# Machine-learning estimates for possibly hypothetical materials (not simulated directly)

Calculations on Rb2I2Br5 [P1] with ML-r2SCAN+rVV10 yield an effective mass of holes of 3.0 mₑ.

Calculations on Ti2Mn2In2Te3Br3 [I4/mmm] with ML-HSE06 with spin-orbit coupling where it matters, averaged at 300 K yield an average effective mass of holes with the HSE06 hybrid functional of 0.7 mₑ.

With ML-r2SCAN, we obtain for V4Co5Sb5 [I-4] an effective mass of holes of 3.1 mₑ.

Calculations on Na10Mn3CoO10 [P21] with ML-r2SCAN+U yield an effective mass of holes of 25 mₑ.